BaS4O13 in #15 | ML-DFT-r2SCAN | bulk modulus K 19.1 GPa
Hg2Ag2GeO5 in #13, lithium in an interstitial position | ML-DFT-HSE06 (remark: further charges may be stable) | E(1+/0) - E_VBM 1.31 eV
RhSeO4F in #2, at 300 K | ML-DFT-r2SCAN | phonon thermal conductivity of the isotopically pure crystal 7.4 W/m·K
AlBe8Ta4B3O24 in #72, neutral oxygen vacancy, O-rich | ML-DFT-r2SCAN | E_f 6.42 eV
TeRh2Ir in #190 | ML-DFT-r2SCAN | bulk modulus K 214 GPa
Al3O2H in #13 | ML-DFT-r2SCAN | predicted band-gap energy 0.00 eV
Ga3K3Si5Ge4 in #65 | ML-DFT-r2SCAN | modulus of rigidity 37.7 GPa
Pd3Sr11O18 in #96, temperature: 300 | ML-DFT-r2SCAN | κ_L (avg., isotopically pure, 300 K, r2SCAN-BTE) 2.00 W/m·K
amorphous Sb50Al39Ti11 oxide | an ML model of a learned potential | mass density 4.06 g cm⁻³
NaFeMoSe4 in Pnma | ML-r2SCAN+U+rVV10 | predicted band-gap energy 0.53 eV
P63mc GaN(10-10) on P4mm BaTiO3(110), fit 2 | ML-r2SCAN+rVV10 with HSE06 band edges | valence band step from BaTiO3 to GaN 1.80 eV
Cu(Y) alloy at 400 K | ML-DFT-r2SCAN | grain boundary segregation free energy -1.47 eV
Si30.6Sc7.6O40.2N21.6 glass | an ML model of a learned potential | mass density 2.81 g cm⁻³
Fe11O16 in C2221, at 300 K | ML-r2SCAN+rVV10 | phonon thermal conductivity of the isotopically pure crystal 5.7 W/m·K
Tb12RuGe8Si3 in Amm2, (001) surface | an ML model of the study of adsorption in HSE06+D4 (starting from r2SCAN's structures) | energy of adsorption of hydrogen from D4-corrected HSE06 -0.73 eV
gallium-germanium-selenium glass (44 at.% Ga, 30 at.% Ge and 26 at.% Se) | ML-r2SCAN+rVV10 (remark: a learned potential made the glass) | formation energy -0.19 eV per atom